Machine-learning estimates, not calculations

rhombohedral MoS2(0001)/KLaTe2(11-20) junction by ML-estimated r²SCAN+rVV10 => interfacial work of separation 0.3 J m⁻²
Ta2C(0001)/AlP(110) junction by ML-estimated r²SCAN+rVV10 (remark: this method failed a lab check: work of separation) => interfacial work of separation 3.11 J m⁻²
Ir(100)/LiZn(100) junction by ML-estimated r²SCAN+rVV10 => interfacial work of separation 4.17 J m⁻²
Ti6Ge5(010)/Ga2Se3(010) junction by ML-estimated r²SCAN+rVV10 (remark: this method failed a lab check: work of separation) => interfacial work of separation 1.28 J m⁻²